Estimates for ideal, clean interfaces

Compound, Method, Remark, Work of separation W_sep [J m-2]
silver(100) (Fm-3m)/zirconium diboride (0001) (P6/mmm) stack, ML-estimated r2SCAN+rVV10, -, 3.21
protactinium nitride (100) (Fm-3m)/SrMg2Sb2(0001) (P-3m1) stack, ML-estimated r2SCAN+rVV10, this method failed a lab check: work of separation, 1.15
SrHg(100) (Pm-3m)/iridium triphosphide (100) (Im-3) stack, ML-estimated r2SCAN+rVV10, this method failed a lab check: work of separation, 2.32
Cmcm FeAl6(100) on Cmcm NbB(001), ML-estimated r2SCAN+rVV10, -, 3.85
nickel monoaluminide (110) (Pm-3m)/magnesium bismuthate (110) (P42/mnm) stack, ML-estimated r2SCAN+rVV10, this method failed a lab check: work of separation, 5.68
LaCuO3(11-20) (R-3c)/SiGe(110) (F-43m) stack, ML-estimated r2SCAN+rVV10, this method failed a lab check: work of separation, 3.64
molybdenum dioxide (010) (P21/c)/iron platinum (101) (P4/mmm) stack, ML-estimated r2SCAN+rVV10, -, 1.41
zirconium carbide (100) (Fm-3m)/lead selenide (100) (Fm-3m) stack, ML-estimated r2SCAN+rVV10, this method failed a lab check: work of separation, 0.74
CaCd2As2(10-11) (P-3m1)/SrMg2As2(10-11) (P-3m1) stack, ML-estimated r2SCAN+rVV10, -, 1.26
Fm-3m Au(100) on P4/mmm TaRu(111), ML-estimated r2SCAN+rVV10, -, 3.54
lithium zinc nitride (110) (F-43m)/titanium trisulfide (001) (P21/m) stack, ML-estimated r2SCAN+rVV10, -, 0.61
interface between vanadium(110) and ruthenium dioxide (100), ML-estimated r2SCAN+rVV10, "this method has passed no lab check, and failed one on pairs that react", 5.92
Ti3AlN(100) (Pm-3m)/Sb2TeSe2(0001) (R3m) stack, ML-estimated r2SCAN+rVV10, this method failed a lab check: work of separation, 1.56
Pbam Ru5Si3(100) on Pnma Nb2C(100), ML-estimated r2SCAN+rVV10, -, 4.96
rubidium telluride (111) (Fm-3m)/chromium(III) chloride (0001) (R-3) stack, ML-estimated r2SCAN+rVV10, -, 0.2
KGa3(112) (I-4m2)/Cu2CdSnTe4(001) (I-42m) stack, ML-estimated r2SCAN+rVV10, -, 0.83
Pnnm FeSe2(001) on Cmc21 Si2N2O(100), ML-estimated r2SCAN+rVV10, -, 2.15
P-6m2 TaN(11-20) on Fd-3m YRh2(110), ML-estimated r2SCAN+rVV10, -, 3.59
P6/mmm YSi2(10-10) on P-3m1 SrMg2Bi2(0001), ML-estimated r2SCAN+rVV10, this method failed a lab check: work of separation, 0.77
Pm-3m BaMoO3(111) on Fm-3m Au(111), ML-estimated r2SCAN+rVV10, -, 2.49
trimolybdenum silicide (100) (Pm-3n)/TaMoN(001) (P4/nmm) stack, ML-estimated r2SCAN+rVV10, -, 2.29
P63/mmc Ti2AlC(0001) on P6/mmm NdGa2(10-11), ML-estimated r2SCAN+rVV10, -, 3.25
strontium dialuminate (110) (C2/c)/RbHoS2(0001) (R-3m) stack, ML-estimated r2SCAN+rVV10, -, 0.32
chromium tetraboride (101) (Pnnm)/gallium nitride (11-20) (P63mc) stack, ML-estimated r2SCAN+rVV10, this method failed a lab check: work of separation, 3.15